Estimates only: a machine-learned model predicted what each named method would give, and no value below is a calculation or measurement. Some random noise has been added.

ML-HSE06 puts the neutral-pair binding energy (positive when the pair is more stable than its separate neutral parts) for a complex of substitutional C and the Mo interstitial at nearest-neighbour separation in silicon at -0.11 eV.
Within ML-HSE06, the total association energy (energy released when the vacancy and all dopants come together, all species neutral) for the Te3InV cluster in Si (Fd-3m) comes to 9.8 eV.
The ML-HSE06 result for the neutral-pair binding energy of the nearest-neighbour pair of the Ag interstitial and one O atom in place of a host Ge atom in SiGe is about 1.9 eV.
Q: What is the ML-HSE06 binding energy of the added interstitial for an extra Zr atom between lattice sites added to a monovacancy with one In substituted in its first shell in Ge (Fd-3m) (remark: all defects neutral)? A: about 2.4 eV.
The ML-HSE06 result for the interstitial trapping energy of interstitial Cr trapped by a single Mg3V defect in silicon (remark: all defects neutral) is about 1.92 eV.
We report the ML-HSE06 defect-pair binding energy (all species neutral, positive for attraction) for Zr on a host lattice site directly beside the Nb-on-Si substitution in silicon as 2.2 eV.
ML-HSE06 predicts the binding energy for the nearest-neighbour pair of Ru at a site normally held by Ge and the Cr interstitial in SiGe (F-43m) (remark: all defects neutral) to be 1.5 eV.
In ML-HSE06, the vacancy-dopant cluster binding energy (amount by which the neutral cluster lies below all its isolated neutral parts) associated with the vacancy-centred Sb2Sn2V cluster in Si is 4.6 eV.
Evaluating the incremental interstitial binding energy for one F atom in an interstitial position added to a vacant site bordered by three S in substitutional positions in Si (Fd-3m) (remark: all defects neutral) with ML-HSE06 gives about 3.48 eV.
The total binding energy (fully separated minus clustered, neutral charge states throughout) obtained with ML-HSE06 for the dopant-decorated vacancy ZnCV in Si is about 2.19 eV.
System: N occupying one Si site paired with an extra Ta atom between lattice sites at nearest-neighbour distance in SiGe, ordered as zinc blende (the real alloy is random); functional: ML-HSE06; pairing energy (isolated neutral defects minus neutral pair, positive if bound): 2.5 eV.
